the Al$_{0.625}$Ga$_{0.375}$As$_{0.25}$Sb$_{0.75}$/AlAs$_{1-x}$P$_x$ (x = 0.25) heterojunction grown on InP(001) was studied in ML-HSE06+SOC (remark: this method failed a lab check), where its band offset VBM(Al$_{0.625}$Ga$_{0.375}$As$_{0.25}$Sb$_{0.75}$) − VBM(AlAs$_{0.75}$P$_{0.25}$) equals 0.87 eV. the Al$_{0.3125}$Ga$_{0.6875}$P$_{0.8125}$Sb$_{0.1875}$/Al$_x$Ga$_{1-x}$Sb (x = 0.875) heterojunction grown on InP(001) was studied in ML-HSE06+SOC (remark: this method failed a lab check), where its band offset VBM(Al$_{0.3125}$Ga$_{0.6875}$P$_{0.8125}$Sb$_{0.1875}$) − VBM(Al$_{0.875}$Ga$_{0.125}$Sb) equals -0.43 eV. Within ML-HSE06+SOC, the In$_x$Al$_{1-x}$As (x = 0.125)/MgSe$_{1-x}$Te$_x$ (x = 0.0625) heterojunction grown on In$_{0.625}$Al$_{0.375}$As(001) (remark: this method failed a lab check) is found to have a band offset VBM(In$_{0.125}$Al$_{0.875}$As) − VBM(MgSe$_{0.9375}$Te$_{0.0625}$) of 1.31 eV. Within ML-HSE06+SOC, the In$_{0.125}$Al$_{0.3125}$Ga$_{0.5625}$As/Si$_{0.6875}$Ge$_{0.1875}$Sn$_{0.125}$ heterojunction grown on Si$_{0.6875}$Ge$_{0.3125}$(001) (remark: this method failed a lab check) is found to have a band offset VBM(In$_{0.125}$Al$_{0.3125}$Ga$_{0.5625}$As) − VBM(Si$_{0.6875}$Ge$_{0.1875}$Sn$_{0.125}$) of -0.28 eV. Within ML-HSE06+SOC, the Hg$_{0.5}$Zn$_{0.3125}$Mg$_{0.1875}$S/In$_x$Ga$_{1-x}$As (x = 0.3125) heterojunction grown on AlAs$_{0.71}$Sb$_{0.29}$(110) (remark: this method failed a lab check) is found to have a band offset VBM(Hg$_{0.5}$Zn$_{0.3125}$Mg$_{0.1875}$S) − VBM(In$_{0.3125}$Ga$_{0.6875}$As) of -1.10 eV. the GaAs$_{1-x}$Sb$_x$ (x = 0.0625)/In$_x$Al$_{1-x}$P (x = 0.1875) heterojunction grown on In$_{0.1875}$Ga$_{0.8125}$As(110) was studied in ML-HSE06+SOC (remark: this method failed a lab check), where its band offset VBM(GaAs$_{0.9375}$Sb$_{0.0625}$) − VBM(In$_{0.1875}$Al$_{0.8125}$P) equals 0.89 eV. Within ML-HSE06+SOC, the Cd$_x$Mg$_{1-x}$Te (x = 0.75)/indium antimonide heterojunction grown on In$_{0.625}$Al$_{0.375}$Sb(001) (remark: this method failed a lab check) is found to have a band offset VBM(Cd$_{0.75}$Mg$_{0.25}$Te) − VBM(InSb) of -0.92 eV. Within ML-HSE06+SOC, the MgS$_{1-x}$Se$_x$ (x = 0.5625)/In$_{0.75}$Al$_{0.125}$Ga$_{0.125}$As$_{0.875}$P$_{0.125}$ heterojunction grown on InP(001) (remark: this method failed a lab check) is found to have a band offset VBM(MgS$_{0.4375}$Se$_{0.5625}$) − VBM(In$_{0.75}$Al$_{0.125}$Ga$_{0.125}$As$_{0.875}$P$_{0.125}$) of -1.89 eV. Within ML-HSE06+SOC, the Zn$_x$Cd$_{1-x}$Se (x = 0.5625)/Al$_x$Ga$_{1-x}$P (x = 0.3125) heterojunction grown on GaAs(001) (remark: this method failed a lab check) is found to have a band offset VBM(Zn$_{0.5625}$Cd$_{0.4375}$Se) − VBM(Al$_{0.3125}$Ga$_{0.6875}$P) of -0.30 eV. the Hg$_x$Cd$_{1-x}$Te (x = 0.5625)/Hg$_x$Mg$_{1-x}$Te (x = 0.625) heterojunction grown on CdS$_{0.375}$Te$_{0.625}$(001) was studied in ML-HSE06+SOC (remark: this method failed a lab check), where its band offset VBM(Hg$_{0.5625}$Cd$_{0.4375}$Te) − VBM(Hg$_{0.625}$Mg$_{0.375}$Te) equals 0.21 eV. the In$_{0.3125}$Al$_{0.375}$Ga$_{0.3125}$As$_{0.25}$Sb$_{0.75}$/gallium antimonide heterojunction grown on InP(001) was studied in ML-HSE06+SOC (remark: this method failed a lab check), where its band offset VBM(In$_{0.3125}$Al$_{0.375}$Ga$_{0.3125}$As$_{0.25}$Sb$_{0.75}$) − VBM(GaSb) equals -0.26 eV. the In$_x$Ga$_{1-x}$P (x = 0.0625)/aluminum arsenide heterojunction grown on GaAs(001) was studied in ML-HSE06+SOC (remark: this method failed a lab check), where its band offset VBM(In$_{0.0625}$Ga$_{0.9375}$P) − VBM(AlAs) equals 0.28 eV. the Si$_{1-x}$Ge$_x$ (x = 0.40625)/germanium heterojunction grown on GaAs$_{0.8125}$Sb$_{0.1875}$(001) was studied in ML-HSE06+SOC (remark: this method failed a lab check), where its band offset VBM(Si$_{0.59375}$Ge$_{0.40625}$) − VBM(Ge) equals -0.32 eV. AlP0.375Sb0.625/In0.0625Al0.4375Ga0.5Sb on GaSb(001) was studied in ML-HSE06+SOC (remark: this method failed a lab check), where its band offset VBM(AlP$_{0.375}$Sb$_{0.625}$) − VBM(In$_{0.0625}$Al$_{0.4375}$Ga$_{0.5}$Sb) equals -0.41 eV. Within ML-HSE06+SOC, Al0.0625Ga0.9375As0.9375Sb0.0625/GaP0.6875Sb0.3125 on GaAs(001) (remark: this method failed a lab check) is found to have a band offset VBM(Al$_{0.0625}$Ga$_{0.9375}$As$_{0.9375}$Sb$_{0.0625}$) − VBM(GaP$_{0.6875}$Sb$_{0.3125}$) of -0.09 eV. Within ML-HSE06+SOC, the In$_x$Ga$_{1-x}$As (x = 0.375)/In$_x$Ga$_{1-x}$As (x = 0.0625) heterojunction grown on AlP(001) (remark: this method failed a lab check) is found to have a band offset VBM(In$_{0.375}$Ga$_{0.625}$As) − VBM(In$_{0.0625}$Ga$_{0.9375}$As) of 0.13 eV. Within ML-HSE06+SOC, the silicon/Si$_{1-x}$Ge$_x$ (x = 0.25) heterojunction grown on Si$_{0.15625}$Ge$_{0.84375}$(001) (remark: this method failed a lab check) is found to have a band offset VBM(Si) − VBM(Si$_{0.75}$Ge$_{0.25}$) of -0.11 eV. Within ML-HSE06+SOC, In0.5Ga0.5As0.0625Sb0.9375/In0.125Al0.5625Ga0.3125Sb on AlP(001) (remark: this method failed a lab check) is found to have a band offset VBM(In$_{0.5}$Ga$_{0.5}$As$_{0.0625}$Sb$_{0.9375}$) − VBM(In$_{0.125}$Al$_{0.5625}$Ga$_{0.3125}$Sb) of 0.34 eV. the InAs$_{1-x}$P$_x$ (x = 0.8125)/In$_{0.6875}$Al$_{0.25}$Ga$_{0.0625}$As$_{0.9375}$P$_{0.0625}$ heterojunction grown on GaAs(001) was studied in ML-HSE06+SOC (remark: this method failed a lab check), where its band offset VBM(InAs$_{0.1875}$P$_{0.8125}$) − VBM(In$_{0.6875}$Al$_{0.25}$Ga$_{0.0625}$As$_{0.9375}$P$_{0.0625}$) equals -0.23 eV. Within ML-HSE06+SOC, Zn0.3125Cd0.25Mg0.4375Se/In0.9375Al0.0625As0.5Sb0.5 on InAs(110) (remark: this method failed a lab check) is found to have a band offset VBM(Zn$_{0.3125}$Cd$_{0.25}$Mg$_{0.4375}$Se) − VBM(In$_{0.9375}$Al$_{0.0625}$As$_{0.5}$Sb$_{0.5}$) of -1.67 eV. Within ML-HSE06+SOC, GaAs0.1875Sb0.8125/In0.4375Al0.4375Ga0.125As0.875P0.125 on InP(110) (remark: this method failed a lab check) is found to have a band offset VBM(GaAs$_{0.1875}$Sb$_{0.8125}$) − VBM(In$_{0.4375}$Al$_{0.4375}$Ga$_{0.125}$As$_{0.875}$P$_{0.125}$) of 1.00 eV. Within ML-HSE06+SOC, the In$_{0.1875}$Al$_{0.125}$Ga$_{0.6875}$As$_{0.375}$P$_{0.625}$/Hg$_{0.4375}$Zn$_{0.5625}$Se$_{0.125}$Te$_{0.875}$ heterojunction grown on GaAs(001) (remark: this method failed a lab check) is found to have a band offset VBM(In$_{0.1875}$Al$_{0.125}$Ga$_{0.6875}$As$_{0.375}$P$_{0.625}$) − VBM(Hg$_{0.4375}$Zn$_{0.5625}$Se$_{0.125}$Te$_{0.875}$) of -0.88 eV. Within ML-HSE06+SOC, the Al$_{0.375}$Ga$_{0.625}$As$_{0.875}$Sb$_{0.125}$/Si$_{1-x}$Ge$_x$ (x = 0.4375) heterojunction grown on Si$_{0.6875}$Ge$_{0.3125}$(001) (remark: this method failed a lab check) is found to have a band offset VBM(Al$_{0.375}$Ga$_{0.625}$As$_{0.875}$Sb$_{0.125}$) − VBM(Si$_{0.5625}$Ge$_{0.4375}$) of 0.07 eV. the GaP$_{1-x}$Sb$_x$ (x = 0.6875)/Al$_{0.6875}$Ga$_{0.3125}$As$_{0.5625}$P$_{0.4375}$ heterojunction grown on Al$_{0.1875}$Ga$_{0.8125}$P(001) was studied in ML-HSE06+SOC (remark: this method failed a lab check), where its band offset VBM(GaP$_{0.3125}$Sb$_{0.6875}$) − VBM(Al$_{0.6875}$Ga$_{0.3125}$As$_{0.5625}$P$_{0.4375}$) equals 1.51 eV.